Estimated by a model fitted to DFT

formula  method  remark  work of separation W_sep [J/m²]
film of Pt3Ge2 (100) [Pnma] on NdZn (110) [Pm-3m]  surrogate r2SCAN+rVV10  -  3.35
Li (110)–TaSi2 (10−11) interface  surrogate r2SCAN+rVV10  this method has passed no lab check, and failed one on pairs that react  1.99